Compound; Symmetry; Functional; CBM effective mass [mₑ]
monoclinic Ba2GeSe4; #11; ML-r2SCAN+rVV10; 0.70
C6I8AgBrN2; P1; ML-r2SCAN+rVV10; 2.40
tetragonal Hf2PbBa2O7; #129; ML-r2SCAN; 0.53
triclinic Hg2CuLaBa3As6; #2; ML-r2SCAN; 0.43
CaSrGa4O8; Imm2; ML-r2SCAN; 0.38
cubic MgTl6I2Br6; #225; ML-r2SCAN+rVV10; 0.44
rhombohedral Ni2GaSbO6; #146; ML-r2SCAN+U; 0.31
Ge2As2Se5; P-3m1; ML-r2SCAN+rVV10; 0.200
tetragonal TaCu2YBa2O8; #123; ML-r2SCAN; 0.89
orthorhombic GaCd3VSb3At4; #23; ML-r2SCAN+rVV10; 0.37
monoclinic H12C12ClO2F3; #15; ML-r2SCAN+rVV10; 6.5
monoclinic SSe2; #5; ML-r2SCAN, over all directions; 0.56
orthorhombic Sc2AcTmO6; #26; ML-r2SCAN; 1.86
triclinic C9H18N2O3S; #2; ML-r2SCAN+rVV10; 5.8
monoclinic Sr2O2H2IF; #8; ML-r2SCAN; 0.41
trigonal ZrBi2CaS6; #164; ML-r2SCAN; 0.74
trigonal ordered KBa0.5Sr0.5HfNbO6; #156; ML-r2SCAN; 0.74
orthorhombic CsCaBr3 (cesium calcium bromide); #62; ML-r2SCAN+rVV10; 0.39
RbAlTiO4; Pna21; ML-r2SCAN; 7.3
rhombohedral InKAsH; #160; ML-r2SCAN+rVV10; 0.135
Cr2SnSeO8; Cmmm; ML-r2SCAN+U; 0.67
monoclinic CaTe2F10; #15; ML-r2SCAN+rVV10; 1.72
triclinic SnZnP2O7; #2; ML-r2SCAN; 1.50
monoclinic MoSrN3; #12; ML-r2SCAN; 2.18